About these data: all values are estimated by a machine-learned model of the named method and are neither calculated nor measured. Some random noise has been added.

With estimated r2SCAN, the interfacial segregation energy (energy at the preferred interface site, taking the semiconductor interior as zero) for Sn occupying one Ge site at the buried interface of NbNi3-covered germanium (111) (remark: an idealized interface) is about -0.3 eV.
The estimated r2SCAN result for the interface segregation energy (referenced to the dopant inside the semiconductor, negative if the best interface site attracts it) of P on the Si sublattice at the interface of silicon (111) with an overlayer of antimony (arsenic type) (remark: an idealized interface) is about -0.26 eV.
The binding energy (energy released on pairing) for neutral defects obtained with estimated HSE06 for the C_O–Be_La center in hexagonal lanthanum oxide (P-3m1, trigonal) is 1.0 eV.
Q: What is the estimated r2SCAN+rVV10 relaxed separation work for lithium gallate (100) (β-NaFeO2 type) covered first with Cl impurities at 3.2e14 cm⁻² and then with zinc (0001) (remark: this method failed a lab check: a work of adhesion's change between two substrates)? A: 1.09 J/m^2.
For a single Co interstitial at the chromium/SiGe (001) interface (remark: an idealized interface), we find the estimated r2SCAN dopant segregation energy (positive if the dopant prefers the semiconductor interior to every interface site) to be about -2.0 eV.
For the interfacial dopant segregation energy of interstitial H in the interfacial region of Al2Ti2O7/silicon (001) (remark: an idealized interface; a learned potential made the glass), estimated r2SCAN yields -0.65 eV.
The estimated r2SCAN+rVV10 data give the relaxed work of adhesion for the gold (001)/B-terminated niobium diboride (0001) (aluminium diboride type) stack with Zr at 4.0 atoms per nm² between the layers (remark: this method has passed no lab check, and failed one on pairs that react) as about 3.52 J/m^2.
This section concerns one H atom in an interstitial position placed at the WNi4-on-silicon (001) interface (remark: an idealized interface), whose interface segregation energy (referenced to the dopant inside the semiconductor, negative if the best interface site attracts it) in estimated r2SCAN is -1.1 eV.
As for the chromium-rhenium pair (Cr(i)–Re(Al)) in theta-Al2O3, the binding energy (positive if they attract) (between neutral defects) with estimated HSE06 comes out at about 2.7 eV.
The estimated r2SCAN+rVV10 relaxed separation work (lower of the values for leaving the impurity on the film or on the substrate) for germanium dioxide (110) (rutile structure) coated with osmium (0001), with Cl at 0.50 monolayer coverage at the boundary (remark: this method failed a lab check: a work of adhesion's change between two substrates) is 0.43 J/m^2.
Applied to an overlayer of titanium (0001) on Ti-terminated pentatitanium trisilicide (10-11) (Mn5Si3 type) with S at a coverage of 0.82 ML at the buried interface (remark: this method has passed no lab check, and failed one on pairs that react), estimated r2SCAN+rVV10 gives the work of separation as 2.3 J/m^2.
The value we adopt for the estimated HSE06 binding energy of the complex for neutral defects (positive means attraction) of a defect pair of a Na interstitial defect and a substitutional Ta dopant in α-germanium is about 1.28 eV.
